Estimated by a model fitted to DFT

We ran ML-r²SCAN+rVV10 on Pm-3m Cu3Au(111) on Cmce Ba5Sb4(201) (remark: this method failed a lab check: work of separation) and found that its work of separation is 1.5 J/m².
We ran ML-r²SCAN+rVV10 on c-BN(110) on a CoSb3(110) substrate and found that its work of separation is 0.9 J/m².
When Pm-3m YbPd(111) on Pm-3m HoRh(110) is calculated with ML-r²SCAN+rVV10, the work of separation is 2.43 J/m².
When Lu(0001) on a ZrGe(001) substrate is calculated with ML-r²SCAN+rVV10, the work of separation is 2.78 J/m².
We ran ML-r²SCAN+rVV10 on Pt3Ge(101) on a Mo3Al2C(100) substrate and found that its work of separation is 4.11 J/m².
When Fd-3m LiGa(111) on Cmcm Pd3Te2(021) is calculated with ML-r²SCAN+rVV10, the work of separation is 1.83 J/m².
When PdHg(101) on a NaYS2(0001) substrate is calculated with ML-r²SCAN+rVV10 (remark: this method failed a lab check: work of separation), the work of separation is 0.44 J/m².
When CrB(010) on an AuSn(10-11) substrate is calculated with ML-r²SCAN+rVV10, the work of separation is 3.01 J/m².